Machine-learning estimates, not calculations

Q: What does ML-predicted r2SCAN+rVV10 give for Fm-3m Co2FeGa(111) on P6/mmm YSi2(11-20)?
A: The interface separation energy is 4.17 J/m2.

Task: estimate the ML-predicted r2SCAN+rVV10 result for a film of AgCl(110) [Fm-3m] on Ba3MgNb2O9(0001) [P-3m1].
Answer: interface separation energy 0.98 J/m2

Task: estimate the ML-predicted r2SCAN+rVV10 result for a film of Sr3BiN(110) [Pm-3m] on AlInAs2(100) [P-4m2] [zincblende (110)].
Answer: interface separation energy 0.77 J/m2

Q: What does ML-predicted r2SCAN+rVV10 give for a film of SrAg5(0001) [P6/mmm] on CaF2(111) [Fm-3m] (remark: this method failed a lab check: work of separation)?
A: The interface separation energy is 0.57 J/m2.

Task: estimate the ML-predicted r2SCAN+rVV10 result for Ce(001)/Hf-terminated SrHfO3(101) (remark: this method failed a lab check: a work of adhesion's change between two substrates).
Answer: work of interfacial separation per unit area 1.79 J/m2

Task: estimate the ML-predicted r2SCAN+rVV10 result for a film of PbTe(100) [Fm-3m] on Rb3AuO(110) [Pm-3m].
Answer: interface separation energy 0.49 J/m2

Task: estimate the ML-predicted r2SCAN+rVV10 result for a film of TaN(10-10) [P-62m] on SrH2(011) [Pnma] (remark: this method failed a lab check: work of separation).
Answer: interface separation energy 2.02 J/m2

Q: What does ML-predicted r2SCAN+rVV10 give for a film of HfW2(111) [Fd-3m] on LaRu2(111) [Fd-3m]?
A: The interface separation energy is 5.17 J/m2.

Q: What does ML-predicted r2SCAN+rVV10 give for a film of CdBr2(0001) [P63mc] [4H polytype] on MgO(100) [Fm-3m]?
A: The interface separation energy is 0.25 J/m2.

Q: What does ML-predicted r2SCAN+rVV10 give for a film of Tm(0001) [P63/mmc] on Pt2Si(101) [I4/mmm]?
A: The interface separation energy is 4.15 J/m2.

Q: What does ML-predicted r2SCAN+rVV10 give for a film of NiB(010) [Cmcm] on Co2B(110) [I4/mcm]?
A: The interface separation energy is 4.29 J/m2.

Q: What does ML-predicted r2SCAN+rVV10 give for R-3m RbLaO2(0001) on Fdd2 Ba3P4(100)?
A: The interface separation energy is 0.2 J/m2.